Neural-network predictions.

Crystal; Space group; Case; Method; Result
F6 K2 Zr1; C2/c; -; ML-r2SCAN; static permittivity 8.2
Nd4H2O; C2/m; (10-1) surface; ML-r²SCAN+rVV10; work function 2.95 eV